Estimates for ideal, clean interfaces

When P21/m TaSe3(10-1) on Cmcm Nb2B3(010) is calculated with ML-predicted r2SCAN+rVV10, the work of interfacial separation is 2.15 J/m^2. We ran ML-predicted r2SCAN+rVV10 on a HoHg(100)/Bi2TeO6(010) junction (remark: this method failed a lab check: work of separation) and found that its work of interfacial separation is 5.3 J/m^2.